Surrogate-model predictions

Formula	Functional	Interfacial work of separation [J/m^2]
Pm-3m TmIn3(111) on Pm-3m SmRh(111)	surrogate r2SCAN+rVV10	2.61